# Predictions of a model fitted to DFT for materials that may not exist

rubidium lithium molybdenum chloride RbLiMoCl6 (space group P-31c)
functional: ML-r2SCAN+U
VB1–VB2 splitting in the spin channel of the VBM: 0.004 eV

Li2MnF5 (space group P21/c)
functional: ML-r2SCAN+U
VB1–VB2 splitting in the spin channel of the VBM: 0.003 eV